At the ML-r2SCAN level, the calcium beryllium nitride CaBe8N6 [#148] shows a bulk modulus B of 188 GPa.